About these data: all values are estimated by a machine-learned model of the named method and are neither calculated nor measured. Some random noise has been added.

With the ML-predicted HSE06 functional, the incremental binding energy (separate cluster and interstitial minus the combined complex, all neutral) for interstitial Hf trapped by the Se2V cluster in silicon works out to 2.2 eV.
With ML-predicted r2SCAN, the solute segregation energy (energy with the dopant at its preferred interface site less that with it in the semiconductor) for substitutional Mg at an interface site in the TaC/Si(001) stack (remark: an idealized interface) is -3.26 eV.
Next is a layer of In(101) on a substrate of SrO(001) (rock salt structure) with Mg at a dose of 1.3e15 cm^-2 sandwiched between them (remark: this method failed a lab check: a work of adhesion's change between two substrates), where ML-predicted r2SCAN+rVV10 puts the relaxed work of separation at 1.23 J/m2.
ML-predicted r2SCAN predicts the energy of segregation (dopant at the optimal interface site minus dopant in the semiconductor) for an interstitial Hf atom in the interfacial region of ZrH (relaxed from COD 1540981)/Si(110) (remark: an idealized interface) to be about -2.55 eV.
For the neutral-state binding energy of the first-neighbour pair formed by Cl on the Ge sublattice and Mn on the Ge sublattice in germanium, ML-predicted HSE06 yields 1.4 eV.
At the ML-predicted r2SCAN level, the relaxed separation work (lower of the values for leaving the impurity on the film or on the substrate) for PtCoO2(01-12) (delafossite structure) covered first with Cl at a coverage of 1/4 ML and then with Pt(001) (remark: not checked against measurements) is 0.5 J/m².
System: the Pb(001)-on-RhSi(110) (FeSi structure) interface carrying 0.38 ML of P (remark: not checked against measurements); functional: ML-predicted r2SCAN; relaxed separation work (lower of the values for leaving the impurity on the film or on the substrate): 0.7 J/m2.
Evaluating the binding energy for zinc-blende ZnTe containing the Ti_i defect and substitutional Be on the Zn site as nearest neighbours (remark: all defects neutral) with ML-predicted HSE06 gives 0.5 eV.
In the case of the H interstitial at the interface of Re on SiGe(110) (remark: an idealized interface), the bulk-to-interface segregation energy from ML-predicted r2SCAN is about -1.2 eV.
